A fitted model's guesses for known or invented materials.

* film of Ag (111) on BaO (001): ML-r²SCAN+rVV10 with HSE06 band edges n-type barrier height 2.1 eV
* CsDyO2 (R-3m), Mg on Dy's site: ML-r²SCAN with HSE06 band edges (remark: further charges may be stable; 4f levels left out) E(0/−) - E_VBM 1.1 eV
* MgCu₂SiSe₃S (Pmn2₁), (110) facet: an ML model of the study of adsorption in HSE06 (starting from r²SCAN+rVV10's structures) hybrid-DFT (HSE06) adsorption energy for *S 0.9 eV
* Pnnm RuSb2(110) on P42/mnm CoF2(100): ML-r²SCAN+rVV10 (remark: this method failed a lab check) ideal work of separation (W_sep) 0.7 J/m²
* Ga₉In₃Sc₂₈Zr₈ (P4/mnc): ML-r²SCAN bulk elastic modulus 78 GPa
* 1L-PdS₂ in contact with PdTe₂: ML-r²SCAN+rVV10 with HSE06 band edges (remark: this method failed a lab check) n-type barrier height 0.7 eV
* Rh₃Ni₃Ca₂Sr₂Ba₄ (Cmcm): ML-r²SCAN estimated E_gap 0.0 eV
* Zn₄Cu₃PtCa₂ (P4̄m2): ML-r²SCAN formation energy -0.3 eV/atom
* Au₂Ag₆Y₆La (Pnnn): ML-r²SCAN estimated E_gap 0.0 eV
* ZnSe/GaP0.8125Sb0.1875 on GaAs(110): ML-HSE06 + SOC (remark: this method failed a lab check) ΔE_v (ZnSe relative to GaP₀.₈₁₂₅Sb₀.₁₈₇₅) -1.0 eV
* Sr₃KSbO₆ (R3̄c): ML-r²SCAN estimated E_gap 3.7 eV
* Hf₃Ti₁₆CuO₄₀ (I4̄3m): ML-HSEsol formation energy -3.1 eV/atom
* NiCo₇Cr₇V₇B (Fmm2): ML-r²SCAN estimated E_gap 0.0 eV
* MgCd2Br6 (C2/m), (100) surface: ML-r²SCAN+rVV10 E_surf 0.2 J/m²
* Nb₃Au₂/CdS (0001) stack: ML-r²SCAN with HSE06 band edges (remark: this method failed a lab check) n-type barrier height -0.1 eV
* monolayer SnS on Al(100): ML-r²SCAN+rVV10 unrelaxed work of separation W_sep 0.5 J/m²
* SnWO4 (P21/c), (10-1) surface: ML-r²SCAN ionisation energy 6.2 eV
* GaNi3 (P-4m2), neutral Ni vacancy, Ni-rich: ML-r²SCAN E_form 1.0 eV
* MoHfN₂ (Pnma), (100) facet: ML-r²SCAN vacuum work function 3.9 eV
* amorphous Al57La43 oxide: ML-r²SCAN+rVV10 (remark: a learned potential made the glass) density ρ 4.7 g cm⁻³
* Th3TiNi10C6 (C2): ML-r²SCAN α_V/3 at 300 K 8 ppm/K
* Na₃SbO₃ (I4̄3m), Si incorporated on the O sublattice: ML-HSE (remark: further charges may be stable) E(0/−) - E_VBM 3.0 eV
* Ni₇YO₁₂ (Im3̄): ML-r²SCAN+U bulk elastic modulus 215 GPa
* β-Al₁.₂₅In₀.₅Ga₀.₂₅O₃/β-Ga₂O₃ heterojunction, (2̄01) orientation, at the in-plane lattice constant of β-In₀.₂₅Ga₁.₇₅O₃: an ML model of a dielectric-dependent hybrid + SOC (remark: this method failed a lab check) ΔE_c (β-Ga₂O₃ relative to β-Al₁.₂₅In₀.₅Ga₀.₂₅O₃) -0.7 eV
* TmSbS (P2₁3), migration of the S interstitial, path: the easiest: ML-r²SCAN on a learned potential's paths diffusion energy barrier 0.4 eV
* Sr₂AsN₃ (Cmc2₁), (110) facet, from the bulk band edges: ML-HSE ionisation energy 3.9 eV
* Na2LiInF6 (P21/c): ML-r²SCAN (remark: without LO-TO splitting) highest Γ-point phonon frequency 529 cm-1
* Al₄ZnAs₄Te (Cmc2₁), N incorporated on the Te sublattice: ML-DD-RSH-CAM (remark: further charges may be stable) E(0/−) - E_VBM 0.1 eV
* Ni3AuGe6 (R-3m): ML-r²SCAN rigidity modulus 38 GPa
* ordered Mg₀.₅Cd₀.₅Te (R3m), vacant Cd site: ML-HSE (remark: further charges may be stable) E(0/−) - E_VBM 0.7 eV
* Sr₂H₃Br (P3̄m1), (011̄2) facet: ML-r²SCAN+rVV10 ionisation energy 4.3 eV
* Cr₃Pt on an a-ZrO₂ substrate: ML-r²SCAN (remark: a learned potential made the glass; this method failed a lab check) effective work function of the metal on the dielectric 4.3 eV